At the ML-r²SCAN level, Al2Si2Tm [C2/m, monoclinic] shows a reflectivity (633 nm) of 53 %.

At the ML-r²SCAN+rVV10 level, AsMgPSi [Cc, monoclinic] (300 K) shows a 50% quantile of the κ_L-weighted phonon frequency distribution of 53 cm⁻¹.

According to ML-r²SCAN+rVV10, CsBeBr3 [C2/m] has an energy spacing of the two uppermost valence bands of 0.01 eV.

At the ML-r²SCAN+U level, BiO4Se [P2/c, monoclinic] (300 K) shows a 90% quantile of the κ_L-weighted phonon frequency distribution of 309 cm⁻¹.